Estimated by a model fitted to DFT

| formula | method | remark | W_sep [J m⁻²] |
|---|---|---|---|
| hexagonal GaS(0001) covered by W(111) [Pm-3n] | ML-r²SCAN+rVV10 | this method failed a lab check: work of separation | 1.82 |
| tetragonal MgSiAs2(001) covered by monoclinic Ga2O3(100) | ML-r²SCAN+rVV10 | - | 0.53 |
| cubic ZnSe(110) covered by tetragonal MoSi2(001) | ML-r²SCAN+rVV10 | this method failed a lab check: work of separation | 0.86 |
| tetragonal AlInAs2(100) [zincblende (110)] covered by tetragonal CdGeAs2(110) | ML-r²SCAN+rVV10 | - | 1.58 |
| orthorhombic HfGe2(010) covered by hexagonal Nb5N6(10-10) | ML-r²SCAN+rVV10 | - | 3.81 |
| R-3m Ti8C5(0001) on Pnma BaCO3(001) | ML-r²SCAN+rVV10 | this method failed a lab check: work of separation | 1.2 |
| Pd(111) deposited on MgB-terminated aluminium diboride-structured MgB2(10−14) | ML-r²SCAN+rVV10 | this method has passed no lab check, and failed one on pairs that react | 3.62 |
| Fm-3m DyH2(111) on Fm-3m Pd(111) | ML-r²SCAN+rVV10 | - | 3.36 |